Rough figures, taken from calculations and perturbed at random

approximate HSE06 predicts that the complex formed by N substituting for O and an Al-site vacancy in sapphire (aluminum(III) oxide) (remark: N_O–v_Al can rearrange into a lower defect; v_Al can rearrange into a lower defect) has a binding energy (positive if they attract) (N_O(0) + v_Al(-1) → N_O–v_Al(-1)) of 2.52 eV. approximate HSE06 predicts that C on S's site next to F on S's site in 2H-MoS2 in P63/mmc has a binding energy (positive if they attract) (C_S(-1) + F_S(-1) → C_S–F_S(-2)) of 1.06 eV. approximate HSE06 gives the complex formed by B substituting for C and B substituting for C in 4H-carborundum a binding energy (positive if they attract) (between neutral defects) of 0.85 eV. approximate HSE06 gives the complex formed by N substituting for O and Zn substituting for Ga in β-gallium sesquioxide in C2/m, #12 a binding energy (positive if they attract) (between neutral defects) of 0.82 eV. approximate HSE06 predicts that the complex formed by Mo substituting for W and a W-site vacancy in 2H-tungsten(IV) sulfide (remark: Mo_W–v_W(-3) may not be converged; v_W(-3) may not be converged) has a binding energy (positive if they attract) (Mo_W(0) + v_W(-3) → Mo_W–v_W(-3)) of 0.09 eV. approximate HSE06 gives the complex formed by Sn at a substitutional site and Sn at a substitutional site in cubic diamond (carbon) (remark: Sn_C–Sn_C(-2) may not be converged) a binding energy (positive if they attract) (Sn_C(0) + Sn_C(0) + 2 e⁻ → Sn_C–Sn_C(-2)) of -2.82 eV. approximate HSE06 gives the complex formed by La substituting for Zr and La substituting for Zr in ZrSiO₄ (zirconium(IV) silicate) in I4₁/amd, #141 a binding energy (positive if they attract) (La_Zr(-1) + La_Zr(-1) → La_Zr–La_Zr(-2)) of -0.65 eV. approximate HSE06 gives S on As's site next to Zn on Ga's site in CuAu-I ordered InGaAs2 in P-4m2 (an ordered alloy) a binding energy (positive if they attract) (Fermi level at mid-gap) of 0.34 eV. approximate HSE06 gives the complex formed by F substituting for O and Mg substituting for Zn in InGaZnO₄ (indium gallium zinc oxide) in P2/m, #10 (an ordered alloy) a binding energy (positive if they attract) (between neutral defects) of 0.28 eV. approximate HSE06 predicts that the complex formed by Si substituting for Hf and an O-site vacancy in monoclinic hafnium(IV) oxide in P2₁/c, #14 has a binding energy (positive if they attract) (Si_Hf(-1) + v_O(0) → Si_Hf–v_O(-1)) of 0.95 eV. approximate HSE06 gives Hf on Zr's site next to Mg on Zr's site in monoclinic ZrO2 in P21/c a binding energy (positive if they attract) (between neutral defects) of -0.42 eV. approximate HSE06 gives the complex formed by Sb at a substitutional site and Sn at a substitutional site in diamond-cubic germanium a binding energy (positive if they attract) (between neutral defects) of -0.66 eV. approximate HSE06 predicts that the complex formed by Mg substituting for Si and Sn substituting for Si in low quartz (silicon(IV) oxide) has a binding energy (positive if they attract) (Mg_Si(-1) + Sn_Si(0) → Mg_Si–Sn_Si(-1)) of -0.1 eV. approximate HSE06 gives Na on Mg's site next to a vacancy of O in MgO in Fm-3m a binding energy (positive if they attract) (Na_Mg(-1) + v_O(+1) → Na_Mg–v_O(0)) of 1.2 eV. approximate HSE06 predicts that the complex formed by Ge substituting for Y and an Y-site vacancy in cubic yttrium sesquioxide in Ia3̄, #206 (remark: the host may rearrange around Ge_Y–v_Y(+1)) has a binding energy (positive if they attract) (Ge_Y(+1) + v_Y(0) → Ge_Y–v_Y(+1)) of 1.32 eV. approximate HSE06 predicts that B on Be's site next to a vacancy of O in wurtzite BeO in P63mc (remark: B_Be–v_O(-5) can rearrange into a lower defect; B_Be–v_O(-5) is lower with its parts further apart; some electrons of B_Be–v_O(-5) may be the host's own; B_Be–v_O(-5) may not be converged; B_Be–v_O can rearrange into a lower defect) has a binding energy (positive if they attract) (B_Be(-3) + v_O(-2) → B_Be–v_O(-5)) of 0.57 eV.